Estimated by a model fitted to DFT

## bixbyite In2O3, fluorine substituting for oxygen next to sodium at an indium site
estimated HSE06 results
energy gain upon F_O(+1) + Na_In(-1) → F_O–Na_In(0): 1.09 eV

## α-quartz SiO2, interstitial K next to interstitial O
surrogate HSE06 results
complex binding energy with E_F at the conduction band's bottom: 0.6 eV

## α-Al2O3, 0 state of Zr interstitial
estimated r2SCAN results
kinetic barrier to long-range diffusion: 2.31 eV

## 4H-SiC (space group P63mc), P_Si-Zr_C complex
surrogate HSE06 results
binding energy (positive if they attract) (P_Si(+1) + Zr_C(0) → P_Si–Zr_C(+1)): 0.85 eV

## cubic GaP, first-neighbour pair formed by the Al-on-Ga substitution and N substituting for P
ML-predicted HSE06 results
binding energy of the 0 complex: 0.25 eV

## o-HfO2 (space group Pca21), one H atom in an interstitial position with Be substituting for Hf as its nearest neighbour
ML-estimated HSE06 results
binding energy (positive if they attract) (between neutral defects): 5.3 eV

## bulk hexagonal BN, substitutional Sc on the B sublattice next to a Sc_B substitution
ML-HSE06 results
remark: shallow levels aren't counted
transition level above valence band (-1/-2): 5.41 eV

## beta-Ga2O3 (space group C2/m), Cl on O's site next to interstitial vanadium (V, which isn't a vacancy)
ML-estimated hybrid DFT (HSE06) results
binding energy (positive if they attract) (between neutral defects): 0.04 eV